Machine-learning estimates, not calculations

monoclinic ZrO2 in P21/c, vacancy of Zr next to interstitial K by ML-predicted HSE06 hybrid DFT => binding energy of the complex for V(Zr)[2−] + Kᵢ[1+] → (V(Zr)–Kᵢ)[1−] (energy released on pairing) 2.61 eV
monoclinic HZO (HfZrO₄) in #7, complex of a germanium atom occupying a zirconium lattice site and a zinc atom occupying a hafnium lattice site, alloy with ordered site occupancy by ML-estimated HSE06 hybrid DFT (remark: shallow levels aren't counted) => E_CBM - E(1+/0) 4.83 eV
alpha-quartz germanium dioxide in #152, complex of a nitrogen atom occupying an oxygen lattice site and a niobium atom occupying a germanium lattice site by ML-estimated HSE06 hybrid DFT => binding energy of the complex for N(O)[0] + Nb(Ge)[1+] → (N(O)–Nb(Ge))[1+] (energy released on pairing) -0.07 eV
HfO2 in Pca21, Ag on Hf's site next to a vacancy of O by surrogate HSE06 hybrid DFT => binding energy of the complex for Ag(Hf)[3−] + V(O)[2−] → (Ag(Hf)–V(O))[5−] (energy released on pairing) 0.44 eV
zinc-blende GaP in F-43m, Mo on Ga's site next to Te on P's site by ML-predicted HSE06 hybrid DFT (remark: shallow levels aren't counted) => E(1+/0) - E_VBM 1.25 eV
rhombohedral perovskite lanthanum aluminate, complex of a fluorine atom occupying an oxygen lattice site and a strontium atom occupying a lanthanum lattice site by ML-predicted HSE06 hybrid DFT => binding energy of the complex for F(O)[1+] + Sr(La)[1−] → (F(O)–Sr(La))[0] (energy released on pairing) 0.23 eV
beta-gallium oxide in #12, complex of a zirconium atom occupying a gallium lattice site and interstitial chromium by surrogate HSE06 hybrid DFT => binding energy of the complex for Zr(Ga)[1+] + Crᵢ[3+] → (Zr(Ga)–Crᵢ)[4+] (energy released on pairing) -1.17 eV
zinc-blende ZnS, complex of an yttrium atom occupying a zinc lattice site and interstitial lithium by ML-HSE06 hybrid DFT (remark: shallow levels aren't counted) => E(2+/0) - E_VBM 2.56 eV
zinc-blende boron arsenide, complex of a gallium atom occupying a boron lattice site and a hafnium atom occupying a boron lattice site by ML-HSE06 hybrid DFT => binding energy of the complex for Ga(B)[0] + Hf(B)[1+] → (Ga(B)–Hf(B))[1+] (energy released on pairing) -0.06 eV
hexagonal boron nitride, complex of interstitial copper and interstitial potassium by ML-HSE06 hybrid DFT => binding energy of the complex for Cuᵢ[1−] + Kᵢ[1+] → (Cuᵢ–Kᵢ)[0] (energy released on pairing) 2.16 eV
Al2O3 in R-3c, Br migration by the vacancy mechanism, corundum, on O's site, paired with a vacancy of O, charge +1 by estimated r2SCAN meta-GGA => migration barrier 4.61 eV
alpha-gallium nitride, complex of a silver atom occupying a gallium lattice site and an arsenic atom occupying a nitrogen lattice site by surrogate HSE06 hybrid DFT => binding energy of the complex for Ag(Ga)[1−] + As(N)[0] → (Ag(Ga)–As(N))[1−] (energy released on pairing) 0.82 eV
A-type lanthanum oxide, complex of a fluorine atom occupying an oxygen lattice site and a sulfur atom occupying an oxygen lattice site by ML-estimated HSE06 hybrid DFT => binding energy of the complex for F(O)[1+] + S(O)[0] → (F(O)–S(O))[1+] (energy released on pairing) 0.19 eV
zircon-type hafnium silicate in #141, rhenium interstitial migration, q=+1 by surrogate HSE06 hybrid DFT => migration barrier 1.54 eV
zinc-blende ZnSe, complex of an indium atom occupying a zinc lattice site and a lutetium atom occupying a zinc lattice site by ML-estimated HSE06 hybrid DFT (remark: shallow levels aren't counted) => E(2+/0) - E_VBM 2.39 eV
anatase titanium dioxide, complex of a manganese atom occupying a titanium lattice site and an yttrium atom occupying a titanium lattice site by surrogate HSE06 hybrid DFT => binding energy of the complex for neutral defects (energy released on pairing) 0.47 eV
cubic Y2O3 in Ia-3, Ga on Y's site next to interstitial F by ML-HSE06 hybrid DFT => binding energy of the complex for Ga(Y)[2−] + Fᵢ[1−] → (Ga(Y)–Fᵢ)[3−] (energy released on pairing) -0.22 eV
zinc-blende SiGe in F-43m, N on Si's site next to Pd on Si's site, an ordered alloy by estimated HSE06 hybrid DFT => binding energy of the complex for neutral defects (energy released on pairing) 0.54 eV
4H-silicon carbide in #186, complex of an aluminum atom occupying a silicon lattice site and interstitial potassium by ML-predicted HSE06 hybrid DFT => binding energy of the complex for neutral defects (energy released on pairing) 3.63 eV
monoclinic IGZO (InGaZnO₄) in #10, complex of a lanthanum atom occupying a gallium lattice site and a tellurium atom occupying an oxygen lattice site, alloy with ordered site occupancy by surrogate HSE06 hybrid DFT => binding energy of the complex for La(Ga)[1+] + Te(O)[4+] → (La(Ga)–Te(O))[5+] (energy released on pairing) 0.86 eV
β-silicon nitride in #176, V(N)-mediated C(N) diffusion, q=+2 by ML-predicted r2SCAN meta-GGA => migration barrier 4.13 eV
α-quartz silica in #154, palladium interstitial migration, q=+2 by ML-estimated r2SCAN meta-GGA => migration barrier 0.46 eV
garnet YAG in #230, sulfur interstitial migration, q=0 by surrogate r2SCAN meta-GGA => migration barrier 0.85 eV
YOF in R-3m, Lu migration by the vacancy mechanism, rhombohedral, on Y's site, paired with a vacancy of Y, charge -3 by ML-estimated r2SCAN meta-GGA => migration barrier 3.17 eV
wurtzite zinc oxide, complex of an aluminum atom occupying a zinc lattice site and a gallium atom occupying an oxygen lattice site by ML-predicted HSE06 hybrid DFT => binding energy of the complex for Al(Zn)[1+] + Ga(O)[3+] → (Al(Zn)–Ga(O))[4+] (energy released on pairing) -1.46 eV
bixbyite indium oxide in #206, complex of an oxygen monovacancy and interstitial manganese by ML-estimated HSE06 hybrid DFT (remark: shallow levels aren't counted) => E(6+/5+) - E_VBM 0.16 eV
cubic diamond (carbon), complex of substitutional nitrogen and interstitial vanadium by ML-predicted HSE06 hybrid DFT => binding energy of the complex for N(C)[0] + vanadiumᵢ[1+] → (N(C)–vanadiumᵢ)[1+] (energy released on pairing) 3.05 eV
cubic gallium arsenide, complex of an oxygen atom occupying an arsenic lattice site and interstitial lithium by surrogate HSE06 hybrid DFT => binding energy of the complex for O(As)[1−] + Liᵢ[1+] → (O(As)–Liᵢ)[0] (energy released on pairing) 0.89 eV
tetragonal tin monoxide in #129, vanadium interstitial migration, q=+4 by ML-r2SCAN meta-GGA => migration barrier 1.14 eV
zinc-blende InP in F-43m, Li on In's site next to interstitial vanadium (V, which isn't a vacancy) by ML-predicted HSE06 hybrid DFT => binding energy of the complex for Fermi level at the valence band maximum (energy released on pairing) 2.22 eV
diamond cubic Si in Fd-3m, In on Si's site next to Pd on Si's site by ML-estimated HSE06 hybrid DFT (remark: shallow levels aren't counted) => E(1+/0) - E_VBM 0.45 eV
diamond-cubic germanium in #227, V(Ge)-mediated Si(Ge) diffusion, q=-1 by ML-estimated r2SCAN meta-GGA => migration barrier 1.09 eV